Formula & Space group & System & Theory & Remark & Result \\
\hline
BiSc/amorphous ZrO$_2$ interface & - & - & ML-r2SCAN & a learned potential made the glass & rigid work of separation 2.06 J/m^2 \\
Sr$_3$YCr$_4$Fe$_3$As$_9$ & Pmmm & - & ML-r2SCAN & - & elastic shear modulus 35.9 GPa \\
Sr$_3$Zr$_8$ZnW$_4$O$_{31}$ & P1 & - & ML-r2SCAN & - & predicted band gap 1.05 eV \\
amorphous Cr45Ga40Ta15 oxide & - & - & ML-r2SCAN & a learned potential made the glass & static relative permittivity 12.2 \\
amorphous hafnium silicon titanium oxide (Si/(Hf+Si+Ti) = 0.25, Ti/(Hf+Si+Ti) = 0.15) & - & - & ML-r²SCAN+rVV10 & a learned potential made the glass & density ρ 6.79 g cm⁻³ \\
Sm2BeTeSeS2 & P63/m & - & ML-r2SCAN & - & bulk modulus K 61 GPa \\
Ba5Bi2O2 & Pnma & Bi and Ba on each other's sites, charge: 0 & ML-r2SCAN & - & swap energy ΔE$_{swap}$ for two nearby atoms 5.16 eV \\
AlV$_8$N$_{14}$O$_{52}$ & P2/m & - & ML-r²SCAN+U & - & elastic shear modulus 19.9 GPa \\